Rough figures, taken from calculations and perturbed at random.

Approximate HSE06 | Al on Si's site next to interstitial O in 4H-SiC (P63mc) | binding energy (positive if they attract) (Fermi level at the valence band's top) | about 1.93 eV
What does approximate r2SCAN give for the binding energy (positive if they attract) (F_O(+1) + H_i(+1) → F_O–H_i(+2)) of F on O's site next to interstitial H in wurtzite ZnO (P63mc) (remark: F_O–H_i(+2) is lower with its parts further apart)? -0.5 eV.
Note that the approximate PBE0 binding energy (positive if they attract) (v_O(+1) + v_O(+1) → v_O–v_O(+2)) for the (V_{O} + V_{O}) complex in bixbyite In₂O₃ (#206) is 0.9 eV.
Checked the approximate r2SCAN binding energy (positive if they attract) (S_Si(+2) + Zn_Si(-1) → S_Si–Zn_Si(+1)) for the (Zn_{Si} + S_{Si}) complex in Si-I and got about 2.1 eV.
For a system consisting of Al on Si's site next to a vacancy of O in Si2N2O (Cmc21), the approximate HSE06 binding energy (positive if they attract) (Al_Si(-1) + v_O(+2) → Al_Si–v_O(+1)) is about 2.17 eV.
Approximate r2SCAN puts the binding energy (positive if they attract) (N_O(+1) + v_O(+2) → N_O–v_O(+3)) for the (V_{O} + N_{O}) complex in rhombohedral perovskite LaAlO₃ at about 0.10 eV.
Note that the approximate HSE06 binding energy (positive if they attract) (Y_Hf(+1) + Zr_Hf(0) → Y_Hf–Zr_Hf(+1)) for the (Zr_{Hf} + Y_{Hf}) complex in ferroelectric orthorhombic HfO₂ (remark: the host may rearrange around Y_Hf(+1)) is about 0.12 eV.
Method: approximate r2SCAN; property: binding energy (positive if they attract) (Al_C(-1) + O_C(0) → Al_C–O_C(-1)); structure: the (O_{C} + Al_{C}) complex in cubic diamond (C); value: 3.40 eV.
Using approximate PBE0, we find that the binding energy (positive if they attract) (Mg_Zn(0) + N_O(+3) → Mg_Zn–N_O(+3)) for the (N_{O} + Mg_{Zn}) complex in wurtzite ZnO (#186) (remark: the host may rearrange around Mg_Zn–N_O(+3); the host may rearrange around N_O(+3)) is about -0.2 eV.
The approximate HSE06 result for the binding energy (positive if they attract) (Fermi level at the valence band's top) of the (Hᵢ + Ga_{Si}) complex in c-Si is 1.19 eV.
Density functional theory with approximate r2SCAN puts the binding energy (positive if they attract) (As_C(+1) + v_C(-2) → As_C–v_C(-1)) for the (V_{C} + As_{C}) complex in cubic diamond (C) at 10.35 eV.
The approximate HSE06 data give the binding energy (positive if they attract) (Fermi level at mid-gap) for the (Si_{Ga} + Cu_{Ga}) complex in zinc-blende GaAs (#216) as about 0.52 eV.
